Estimated by a model fitted to DFT

According to surrogate HSE06 hybrid DFT, the As–Ca complex (As_Sn–Ca_Sn) in rutile tin dioxide has a pair binding energy for Fermi level at the conduction band minimum (> 0 is attractive) of 1.22 eV.
According to surrogate HSE06 hybrid DFT, the Sn–W complex (Sn_Ge–W_Ge) in germanium (Ge) has a pair binding energy for Fermi level in the middle of the gap (> 0 is attractive) of 0.13 eV.